Estimated by a model fitted to DFT

Task: estimate the ML-estimated r2SCAN+rVV10 result for R-3m NaHF2(11-20) on Pnma GeSe(100).
Answer: separation work 0.27 J m⁻²